Learned estimates of DFT results for real and hypothetical materials.

ML-r2SCAN meta-GGA run on AcSnGe [I41md] finished: modulus of rigidity = 15 GPa
ML-r2SCAN meta-GGA run on Cs9K6C5Cl5O15 [R3] finished: modulus of rigidity = 9 GPa
ML-r2SCAN meta-GGA run on Hf2Nb4V2AsC6N [Imm2] finished: modulus of rigidity = 170 GPa
ML-r2SCAN meta-GGA run on Ta2Pd9Zn [P4/mmm] finished: modulus of rigidity = 90 GPa